Estimates, from a fitted model

# ML-estimated longitudinal sound velocity [m/s]; ML-estimated shear modulus [GPa]; ML-estimated volume per atom [Å³/atom]; ML-estimated formation enthalpy [eV/atom]; ML-estimated thermal conductivity [W/(m K)]
N1 O8 Ru2 Sm1, 5229 36.4 12.67 -1.6 2.3
Fe1 O3 Te1, 4487 35.3 13.43 -1.3 2.0
Ni2Si0.3Ge0.7H2O5, 6412 56 9.23 -1.5 3.1
As4 In2 Si1 Zn1, 4608 35.4 24.4 -0.28 5.3
potassium zinc copper antimonide K8Zn16Cu2Sb28, 3396 18.9 28.4 -0.26 1.4
Sr2MgSb2, 3772 21.5 33.3 -1.0 1.1
SrZn2Al2N4 (Cm), 7046 83 12.15 -1.0 3.3
Ba0.92Ni4Sb6.08Sn5.92, 4331 45.0 23.2 -0.33 17
RbZr2Ge2O12, 5403 30.7 16.56 -2.2 2.6
Co1 Si1 Tm1, 5054 71 16.21 -0.77 7.2
As2 Hf6 Pt1, 4345 78 19.41 -0.9 11
Gd1 O4 Sb1, 5587 64 13.14 -2.7 5.7
Li0.98Ag0.02NbIn0.027O3, 6436 61 10.69 -2.8 3.6
Tm-Dy compound Tm0.75Dy0.25, 3028 28.0 30.3 -0.09 10